Learned estimates of DFT results for possibly hypothetical materials:

[ML-r²SCAN+rVV10] monolayer SnS on TaN(100): unrelaxed separation energy per unit area = 2.64 J m⁻²